# Learned estimates of DFT results (not first-principles results)

Formula  Theory  Remark  Effective workfunction Φ_eff [eV]
hafnium silicate covered by Al3Co  ML-r²SCAN  a learned potential made the glass; this method failed a lab check  3.99
hafnium oxide covered by HfLa  ML-r²SCAN  a learned potential made the glass; this method failed a lab check  3.30
zirconia covered by largely disordered Al3Cd, with 7 O/nm² at the interface  ML-r²SCAN  a learned potential made the glass; this method failed a lab check  3.52
alumina covered by crystalline Rh3Ti  ML-r²SCAN  a learned potential made the glass; this method failed a lab check  4.68